Machine-learning estimates for possibly hypothetical materials:

With ML-r2SCAN+rVV10, we obtain for K2CdGe4As2Se7 in P1 (temperature: 300) a mean lattice thermal conductivity with one isotope of each element at 300 K by the Boltzmann equation in r2SCAN of 0.49 W/(m K).
With ML-r2SCAN, we obtain for MgScO(BO3) in No. 26 (for T = 300 K) an isotopically pure lattice thermal conductivity of 6.2 W/(m K).
Calculations on PbRu(PO4)2 in No. 12 (for T = 300 K) with ML-r2SCAN yield an isotopically pure lattice thermal conductivity of 2.30 W/(m K).
With ML-r2SCAN, we obtain for HoTaO4 in No. 119 a mean lattice thermal conductivity with one isotope of each element at 300 K by the Boltzmann equation in r2SCAN of 11.2 W/(m K).
Calculations on AgCdInS3 in No. 20 (temperature: 300) with ML-r2SCAN yield a mean lattice thermal conductivity with one isotope of each element at 300 K by the Boltzmann equation in r2SCAN of 1.10 W/(m K).
With ML-r2SCAN, we obtain for ScZn2O4 in No. 12 (temperature: 300) a mean lattice thermal conductivity with one isotope of each element at 300 K by the Boltzmann equation in r2SCAN of 11.8 W/(m K).
Calculations on PbCu3Ru2O8Cl2 in No. 72 (for T = 300 K) with ML-r2SCAN yield an isotopically pure lattice thermal conductivity of 3.08 W/(m K).
Calculations on Ba2TiSiP4 in No. 122 (temperature: 300) with ML-r2SCAN+rVV10 yield a mean lattice thermal conductivity with one isotope of each element at 300 K by the Boltzmann equation in r2SCAN of 3.03 W/(m K).